Crystal & Method & ρ_mass [g/cc] \\
\hline
amorphous Si₀.₉₇Al₀.₀₃O₁.₀₉₈N₀.₅₉₁ & an ML model of a learned potential & 2.58 \\